Er2SrSe4 (Amm2) by ML-r²SCAN+rVV10 → bulk modulus K 57 GPa
Co2TiZr2O8 (P21/m), H interstitial defect by ML-r²SCAN with HSE06 band edges (remark: further charges may be stable) → (+/0) defect level above the top of the valence band 2.71 eV
Al2Ti2HfO2 (R-3m) by ML-r2SCAN meta-GGA → modulus of rigidity 86 GPa
LaCuS2O8 (P-3m1), neutral vacant Cu site, Cu-rich by ML-r2SCAN meta-GGA → E_f -0.31 eV
MoN2 (P6422) by ML-r2SCAN meta-GGA → electronic dielectric constant 13.3
SbPS3 (Ima2) by ML-r²SCAN+rVV10 → predicted Eg 1.75 eV
WS2 monolayer supported on In(001) by ML-r²SCAN+rVV10 → unrelaxed W_sep 0.38 J m⁻²
LuIr2Ge2 (I4/mmm) by ML-r2SCAN meta-GGA → bulk modulus K 170 GPa